At the ML-r2SCAN meta-GGA level, monoclinic intermetallic Rh4Pt3Zn (C2/m, no. 12) shows a permittivity at 633 nm (ε1) of -26.6.
According to ML-r2SCAN meta-GGA, tetragonal nickel iridium platinum boride (Ni2IrPtB) (P4/mmm, no. 123) has a permittivity at 633 nm (ε1) of -11.3.
At the ML-r2SCAN meta-GGA level, orthorhombic intermetallic Au2ZrNi3Al3 (Amm2, no. 38) shows a permittivity at 633 nm (ε1) of 2.1.
At the ML-r2SCAN meta-GGA level, tetragonal Ba4In3Si9Au4 (I-4m2, no. 119) shows a permittivity at 633 nm (ε1) of 7.1.
At the ML-r2SCAN meta-GGA level, orthorhombic intermetallic Ca4IrGa3 (Pmmm, no. 47) shows a permittivity at 633 nm (ε1) of -8.6.
According to ML-r2SCAN meta-GGA, PdCu (P4/nmm) has a permittivity at 633 nm (ε1) of -10.3.
At the ML-r2SCAN meta-GGA level, Sc3Ru4Sb (Im-3m) shows a permittivity at 633 nm (ε1) of 10.2.
At the ML-r2SCAN meta-GGA level, monoclinic intermetallic YScZnNi9 (C2/m, no. 12) shows a permittivity at 633 nm (ε1) of -8.8.
According to ML-r2SCAN meta-GGA, Pd4Ag3Bi2 (C2/m) has a permittivity at 633 nm (ε1) of -4.7.
At the ML-r²SCAN+rVV10 level, Ni7Hf2Bi3 (P2/m) shows a permittivity at 633 nm (ε1) of -0.2.
According to ML-r2SCAN meta-GGA, LaYMg7Fe2 (P3) has a permittivity at 633 nm (ε1) of -8.2.
According to ML-r2SCAN meta-GGA, Sc2Pd3Ge (P4) has a permittivity at 633 nm (ε1) of -0.5.
At the ML-r2SCAN meta-GGA level, orthorhombic calcium nickel ruthenium boride (CaNiRuB2) (Fdd2, no. 43) shows a permittivity at 633 nm (ε1) of 3.0.
According to ML-r2SCAN meta-GGA, tetragonal iron copper silver sulfide (Fe6Cu3AgS20) (I-4m2, no. 119) has a permittivity at 633 nm (ε1) of 8.0.
According to ML-r2SCAN meta-GGA, Ni12SiB5 (Immm) has a permittivity at 633 nm (ε1) of -6.9.
According to ML-r2SCAN meta-GGA, NdRu4B4 (I41/acd) has a permittivity at 633 nm (ε1) of 5.1.
According to ML-r2SCAN meta-GGA, tetragonal strontium copper tin phosphide (SrCu4SnP2) (P4/mmm, no. 123) has a permittivity at 633 nm (ε1) of -0.8.
According to ML-r2SCAN meta-GGA, rhombohedral intermetallic La3Ni8Au (R3m, no. 160) has a permittivity at 633 nm (ε1) of 0.9.
According to ML-r2SCAN meta-GGA, Pd15PtBi4 (P4/mmm) has a permittivity at 633 nm (ε1) of -7.4.
At the ML-r2SCAN meta-GGA level, tetragonal intermetallic Sc5BaAg4 (P4/mmm, no. 123) shows a permittivity at 633 nm (ε1) of -2.8.
At the ML-r2SCAN meta-GGA level, hexagonal intermetallic Zr6ZnPb2 (P-62m, no. 189) shows a permittivity at 633 nm (ε1) of 0.1.
According to ML-r2SCAN meta-GGA, Sc2Ge (P-62m) has a permittivity at 633 nm (ε1) of 7.0.
According to ML-r2SCAN meta-GGA, tetragonal intermetallic TaHg3 (P4/mmm, no. 123) has a permittivity at 633 nm (ε1) of 0.9.
At the ML-r2SCAN meta-GGA level, Ca2TiGeSi2 (Fmmm) shows a permittivity at 633 nm (ε1) of 5.8.